Estimates, from a fitted model

For each compound: ML-estimated fundamental gap [electron-volts]; ML-estimated thermal conductivity [W/(m K)]; ML-estimated bulk modulus [GPa]; ML-estimated hardness [GPa]; ML-estimated heat of formation [eV/atom]
Ag6 Cl1 P1 Se5 is 1.6, 0.23, 41.8, 0.92, -0.24
Cs2Ti0.9Sn0.1Br6 is 1.7, 0.42, 11.9, 0.91, -1.73
ytterbium yttrium oxide (Yb1.8Y0.2O3) is 4.8, 4.2, 149, 9.5, -3.77
BaCu2SeS4 is 1.8, 0.9, 45.2, 2.40, -0.82
Cl1 Hg3 I1 Te2 is 2.3, 0.27, 22.3, 0.56, -0.40
Ba2 O2 S2 Sr2 Zn1 is 3.2, 1.5, 57, 3.44, -2.40
aluminum indium nitride (Al0.9In0.1N) is 5.0, 19, 193, 15.7, -1.47
sodium hafnium indium sulfide (Na2HfIn2S6) is 2.6, 1.1, 32.2, 1.96, -1.25
cobalt bismuth sulfide (CoBi4S8) is 0.71, 0.9, 38.2, 1.66, -0.34
rubidium yttrium selenide (RbYSe2) is 3.2, 2.4, 39.3, 1.66, -2.00
Cs2AgBi0.39Sb0.61Br6 is 2.1, 0.34, 22.8, 0.75, -1.23
Mg1 O8 P2 Sr2 is 7.2, 1.7, 83, 5.1, -3.20
SrTe0.2Se0.8 is 3.7, 4.2, 44.2, 1.63, -2.26
Ba0.99Pb0.01Cu2SnS4 is 2.0, 1.0, 54, 2.76, -0.95
gallium iron nitride (Ga0.4Fe0.6N) is 1.0, 29, 171, 8.5, -0.35
gadolinium nickel oxide (Gd2NiO4) is 3.5, 3.0, 149, 6.9, -3.02
europium molybdenum oxide (Eu2MoO6) is 3.2, 4.2, 126, 7.1, -2.96
PrCd3Sb0.5P2.5 is 0.62, 2.0, 60, 3.03, -0.58
Ba3 Fe1 O12 P3 is 3.0, 2.6, 74, 5.0, -2.94
K1.25Ag0.75Al2Sb2O7 is 3.5, 1.4, 47.3, 4.03, -2.21
Na1 Rb3 Se9 Te1 is 1.8, 0.48, 16.8, 1.11, -0.66
InBi0.01Sb0.99 is 0.17, 10, 47.1, 2.57, -0.15
terbium silver selenide (TbAgSe2) (space group No. 166) is 1.7, 0.9, 56, 1.32, -1.37
Cs4 Ge1 P6 is 1.5, 0.9, 17.3, 2.29, -0.56